Approximate values: calculated results with some random noise added.

If approximate HSE06 hybrid DFT is used for Mn incorporated on the Ga sublattice neighboring F incorporated on the N sublattice in GaN, the resulting binding energy (positive if they attract) (Fermi level at the valence band's top) is -1.10 eV.
For the ZnF2(110) (P4_2/mnm)/RbDyO2(0001) (R-3m) heterojunction (remark: 4f levels left out), the approximate r2SCAN+rVV10 with HSE06 band edges valence offset (film less substrate) is -4.4 eV.
The work of separation that approximate r2SCAN+rVV10 assigns to the Pd7Se4(100) (P2_12_12)/VIr3(100) (Pm-3m) interface is about 3.41 J/m².
The approximate HSE06 hybrid DFT binding energy (positive if they attract) (between neutral defects) for the F interstitial neighboring a substitutional Bi dopant in Ge is about 1.43 eV.
Modelling a missing As atom neighboring Sn incorporated on the Ga sublattice in GaAs (remark: Sn_Ga–v_As can rearrange into a lower defect; v_As can rearrange into a lower defect) with approximate HSE06 hybrid DFT, one finds that the binding energy (positive if they attract) (between neutral defects) is 1.69 eV.
For reference, the approximate r2SCAN meta-GGA metastable transition level above valence band (-2/-3) for Sc incorporated on the Zr sublattice neighboring Mg incorporated on the Zr sublattice in monoclinic ZrO2 (P2_1/c) is 0.7 eV.
Our approximate r2SCAN meta-GGA estimate of the segregation energy (from the interior of Si) for Be replacing Ge or Si at the interface between Si0.5Ge0.5 and the Si(110) substrate (0.6 × 10¹⁴ atoms per square centimeter) (remark: the alloy is an ordered stand-in) is about -0.56 eV.
Approximate r2SCAN meta-GGA top of the highest hop in which the guest moves for Si migration by the vacancy mechanism in Au (Fm-3m, fcc, on Au's site, paired with a vacancy of Au): 0.3 eV.
This section concerns Sr(111) on Ta2C(01−12) (anti-CdI2 structure), whose work of separation in approximate r2SCAN+rVV10 is about 1.74 J/m².
System: the Ta impurity in Au at T = 700 K; functional: approximate r2SCAN meta-GGA; free energy of segregation to grain boundaries: -0.2 eV.
With approximate HSE06 hybrid DFT, the energy relative to the main interface site (in place of Ge, in the interior of Si0.75Ge0.25) for Te replacing Ge or Si at the interface between Si0.75Ge0.25 and the Si(110) substrate (1.19 × 10¹⁴ atoms per square centimeter) (remark: the alloy is an ordered stand-in) is -0.03 eV.
For the segregation energy (from the interior of GaAs) of selenium substituted for arsenic at the interface of In0.25Ga0.75As grown on GaAs(001) (1.56 × 10¹⁴ atoms per square centimeter), approximate HSE06 hybrid DFT yields about -0.07 eV.
Within the approximate r2SCAN+rVV10 with HSE06 band edges approximation, the valence offset (film less substrate) for the InSe(0001) (R3m)/CaZn2P2(0001) (P-3m1) heterojunction takes the value -1.3 eV.
Approximate HSE06 hybrid DFT predicts the binding energy (positive if they attract) (between neutral defects) for Be on Al's site next to Mg on Al's site in wurtzite AlN (P63mc) to be about 0.15 eV.
The approximate r2SCAN meta-GGA result for the binding energy (positive if they attract) (C_O(+2) + Ge_Al(+1) → C_O–Ge_Al(+3)) of C on O's site next to Ge on Al's site in α-Al2O3 (R-3c) (remark: C_O–Ge_Al(+3) has rearranged away from the named sites) is 0.11 eV.
Density functional theory with approximate r2SCAN meta-GGA puts the solute-vacancy binding energy (positive if they attract) for diffusion of Ti-site Ag via Ti vacancies in hcp Ti at about 0.1 eV.
Within the approximate HSE06 hybrid DFT approximation, the metastable transition level below conduction band (0/-1) for Ge on La's site next to Hf on La's site in hexagonal La2O3 (P-3m1) (remark: the host may rearrange around Ge_La–Hf_La(0)) takes the value 1.3 eV.
Evaluating the transition level above valence band (+1/-1) for Ti incorporated on the Ga sublattice neighboring C incorporated on the O sublattice in monoclinic Ga2O3 with approximate PBE0 gives about 3.64 eV.
